Estimates for ideal, clean interfaces

At the surrogate r2SCAN+rVV10 level, Sc3InN (100) (Pm-3m)/HfN (100) (Fm-3m) shows an ideal work of separation (W_sep) of 3.84 J m-2.
According to surrogate r2SCAN+rVV10, K (110) on top of W2B (101) (CuAl2 structure) (remark: this method has passed no lab check, and failed one on pairs that react) has a separation work of 1.24 J m-2.
According to surrogate r2SCAN+rVV10, PbSe (110) (Fm-3m)/SnS2 (0001) (P-3m1) has an ideal work of separation (W_sep) of 0.31 J m-2.
At the surrogate r2SCAN+rVV10 level, I-4 BAsO4(100) on Fm-3m KBr(100) shows an ideal work of separation (W_sep) of 0.23 J m-2.
According to surrogate r2SCAN+rVV10, CuSe2 (001) (Pnnm)/TiN (100) (Fm-3m) has an ideal work of separation (W_sep) of 1.13 J m-2.
According to surrogate r2SCAN+rVV10, Fd-3m LuIr2(100) on Pm-3m LaSn3(100) has an ideal work of separation (W_sep) of 2.89 J m-2.
According to surrogate r2SCAN+rVV10, LaNi2 (100) (Fd-3m)/TcP3 (100) (Pnma) (remark: this method failed a lab check: work of separation) has an ideal work of separation (W_sep) of 3.01 J m-2.
At the surrogate r2SCAN+rVV10 level, P-3m1 AgScSe2(10-12) on Pnma YCuS2(100) shows an ideal work of separation (W_sep) of 0.83 J m-2.
According to surrogate r2SCAN+rVV10, NdMg2 (111) (Fd-3m)/Tm (0001) (P6_3/mmc) has an ideal work of separation (W_sep) of 2.19 J m-2.
According to surrogate r2SCAN+rVV10, Au (111) (Fm-3m)/BaSe (100) (Fm-3m) (remark: this method failed a lab check: work of separation) has an ideal work of separation (W_sep) of 0.82 J m-2.
At the surrogate r2SCAN+rVV10 level, SrCN2 (01-12) (R-3m)/ZnSe (110) (F-43m) shows an ideal work of separation (W_sep) of 0.86 J m-2.
At the surrogate r2SCAN+rVV10 level, MoSi2 (110) (I4/mmm)/FeSn (0001) (P6/mmm) shows an ideal work of separation (W_sep) of 3.87 J m-2.